formula  space group  case  theory  ionization energy [eV]
TlSiZrS3(010) surface  Cmcm  from the bulk band edges  ML-DFT-r2SCAN  4.00
LiIn2AuO5 (lithium indium gold oxide)  P4bm  (210) surface, from the bulk band edges  ML-DFT-HSE06  6.91
Pb3S2I2(100) surface  C2/m  from the bulk band edges  ML-DFT-HSE06  6.00
In2O3  R-3c  (01-12) surface, from the bulk band edges  ML-DFT-r2SCAN  6.54
ScSr2O3Br(001) surface  P4/nmm  from the bulk band edges  ML-r²SCAN+U+rVV10  6.75
NaLi2Rh3O6 (sodium lithium rhodium oxide)  C2/m  (131) surface, from the bulk band edges  ML-DFT-r2SCAN  4.25
KCs2SbF6(110) surface  Fm-3m  from the bulk band edges  ML-DFT-HSE06  6.08
AsNpF6(12-32) surface  R-3  from the bulk band edges  ML-DFT-r2SCAN  5.92